These calculated values have been blurred a little, so none is exact

With approximate r2SCAN, we obtain for interstitial C atoms carrying total charge +4 in LiTaO3 (rhombohedral) (remark: In r2SCAN a form with the displaced host atom further from the guest, or the host further rearranged, lies up to 0.2 eV below the lowest compact form) a migration energy (in all three dimensions) of 1.27 eV. With approximate HSE06, we obtain for substitutional C on the N sublattice next to Li replacing a Ga atom in wurtzite GaN (remark: C_N–Li_Ga(+5) can rearrange into a lower defect; C_N–Li_Ga(+5) may not be converged; C_N–Li_Ga(+3) can rearrange into a lower defect; C_N–Li_Ga can rearrange into a lower defect) a location of ε(+5/+3) above the valence band edge of 0.56 eV. With approximate HSE06, we obtain for the N_O-Sc_Hf complex in HfO2 in Pca21 a complex binding energy for total charge +3 of 1.84 eV. With approximate HSE06, we obtain for a nearest-neighbor pair of N replacing a Ge atom and Al in place of one Ge atom in germanium a complex binding energy, Al_Ge(-1) + N_Ge(-1) → Al_Ge–N_Ge(-2) of 1.18 eV. Calculations on Zr on the Al sublattice paired with the Mg-on-Al substitution at nearest-neighbour distance in α-Al2O3 in R-3c with approximate HSE06 yield a transition level below conduction band (-1/-2) of -0.16 eV. Calculations on nitrogen replacing an oxygen atom paired with strontium at a zirconium site in m-ZrO2 with approximate HSE06 yield a E_C − ε(-1/-3) of 3.13 eV. With approximate HSE06, we obtain for Zn on In's site next to a vacancy of In in zinc-blende InP (remark: Zn_In–v_In can rearrange into a lower defect; v_In can rearrange into a lower defect) a defect-pair binding energy for Zn_In(-1) + v_In(-2) → Zn_In–v_In(-3) of -0.33 eV. With approximate r2SCAN, we obtain for Y on the Ga site paired with a Ga vacancy [-3] in GaAs (zinc-blende) an activation energy for migration (in all three dimensions) of 2.26 eV. With approximate HSE06, we obtain for substitutional tungsten on the hafnium sublattice in HfZrO4 in Pc (an ordered alloy) a +1/0 level, VBM-referenced of 3.27 eV. Calculations on Pd migration by the interstitial mechanism in C in Fd-3m (diamond-cubic, charge 0) with approximate r2SCAN yield a hopping barrier for long-range diffusion (in all three dimensions) of 4.01 eV. With approximate HSE06, we obtain for Si substituting for N paired with a missing N atom in β-Si3N4 a 0/-2 level relative to the VBM of 3.59 eV. Calculations on Sc on the Si site paired with interstitial F in 4H-SiC with approximate HSE06 yield a thermodynamic charge transition level (0/-2) from the valence band of 1.7 eV. With approximate r2SCAN, we obtain for H interstitial in NiSi in Pnma (orthorhombic) a kinetic barrier to long-range diffusion (along [0 1 0]) of 0.34 eV. Calculations on the 0 state of Sn_Si bound to a nearest-neighbour Si vacancy in Si (diamond-cubic) with approximate r2SCAN (remark: In r2SCAN, at the lowest form, the triplet lies only +0.04 eV from the closed shell before it relaxes, and it has a path only in the smaller cell) yield a migration enthalpy (in all three dimensions) of 1.11 eV. Calculations on interstitial In atoms [+3] in GeO2 (α-quartz) with approximate r2SCAN yield a rate-limiting migration barrier (along [0 0 1]) of 0.53 eV. With approximate HSE06, we obtain for the O vacancy paired with the O vacancy in cubic Y2O3 in Ia-3 a reaction energy gain for v_O(0) + v_O(0) → v_O–v_O(0) of 0.04 eV. With approximate HSE06, we obtain for Ga on the Al sublattice in the first coordination shell of Hf at a site normally held by Al in wurtzite AlN in P63mc a thermodynamic charge transition level (0/-1) from the valence band of 5 eV. Calculations on the Hf_La-Si_La pair in hexagonal La2O3 in P-3m1 with approximate HSE06 (remark: the host may rearrange around Hf_La–Si_La(0)) yield a complex binding energy for total charge 0 of 1.13 eV. With approximate HSE, we obtain for interstitial vanadium diffusion in tetragonal SnO in No. 129 (+3 charge state) (remark: The search reached its limit of time before it had tried every likely hop, so a lower path is likelier than usual; r2SCAN's barrier changed by +0.93 eV from the smaller supercell to the larger, so it may not be converged in the cell's size; The lowest form's or the saddle's largest moves, in the smaller cell and then in HSE06, add up to over 0.8 Å, so HSE06's value is less sure) a migration energy for two-dimensional diffusion in the (0 0 1) plane of 0.81 eV. With approximate HSE06, we obtain for the first-neighbour pair formed by a single Cl atom replacing O and Be occupying one Ga site in monoclinic Ga2O3 a E_B (neutral) of 3.98 eV. Calculations on the +3 state of mobile interstitial Al in orthorhombic YF3 with approximate HSE06 yield a migration energy (along [0 1 0]) of 2.39 eV. Calculations on the P-on-Te substitution in the first coordination shell of Cl at a site normally held by Te in zinc-blende ZnTe with approximate HSE06 (remark: the host may rearrange around Cl_Te–P_Te(-2); the host may rearrange around Cl_Te(-1)) yield a binding energy (positive if they attract) (Fermi level at the conduction band's bottom) of -0.05 eV. Calculations on the B interstitial carrying total charge -1 in orthorhombic Si2N2O with approximate r2SCAN yield a migration energy (within the (0 0 1) plane) of 2.97 eV. With approximate HSE06, we obtain for the Zn vacancy adjacent to the N-on-Se substitution in cubic ZnSe (remark: the host may rearrange around N_Se–v_Zn(0); N_Se–v_Zn can rearrange into a lower defect) a E_B (neutral) of 0.65 eV.